Approximate values from a learned model (not calculations)

Compound; Space group; Case; Functional; Remark; Result
glassy silicon-carbon-nitrogen-hydrogen (43 at.% Si, 24 at.% C, 15 at.% N and 18 at.% H, mass density 2.388 g cm⁻³); -; -; ML-r2SCAN+rVV10; a learned potential made the glass; tensile modulus 169 GPa
amorphous Si50B28Ca22 oxide; -; -; ML-r2SCAN with HSE06's shift; "a learned potential made the glass; this method failed a lab check"; predicted Eg (Tauc) 6.94 eV
WFe3P2; P21/m; (100) surface; ML-r²SCAN; -; surface energy γ 1.77 J/m2
Ca2Fe28Ge7PdSe21; R-3m; -; ML-r²SCAN; -; modulus of rigidity (G) 26.0 GPa
CH3N5; P212121; H and N on each other's sites, charge: 0; ML-r2SCAN+rVV10; -; energy cost of swapping two nearby atoms 0.76 eV
Y2Ti3VO10; Cmme; -; ML-r2SCAN+U; -; bulk modulus K 173 GPa
K3As2O6; P63/mcm; -; ML-r²SCAN; -; ΔHf -1.66 eV per atom
YZn on α-Ga2O3(0001); -; -; ML-r2SCAN with HSE06 band edges; this method failed a lab check; electron barrier height -0.04 eV